Learned estimates of DFT results for possibly hypothetical materials:

Co₅GaN₂ [Immm, #71] by ML-r2SCAN → elastic shear modulus 85 GPa
BaZrO₃(100) (Pm3̄m) deposited on Ba₂BiSbO₆(011̄2) (R3̄) by ML-r²SCAN+rVV10 with HSE06 band edges → valence band offset ΔE_v (positive if lower in Ba₂BiSbO₆) -1.64 eV